At the ML-hybrid DFT (HSE06) level, the (201) face of AlSr3As3 (space group Cmce, orthorhombic) (from the bulk band edges) shows an ionization potential of 3.62 eV.
At the ML-hybrid DFT (HSE06) level, the (213) face of InTlTe2 (space group I4/mcm, tetragonal) (from the bulk band edges) shows an ionization potential of 4.97 eV.
At the ML-r²SCAN+rVV10 level, the (0001) surface of Ho2Se2S (space group R-3m) (from the bulk band edges) (remark: 4f levels left out) shows an ionization potential of 6.59 eV.
At the ML-hybrid DFT (HSE06) level, the (-111) surface of Ca2Si3Te4Se3 (space group P-1) (from the bulk band edges) shows an ionization potential of 5.80 eV.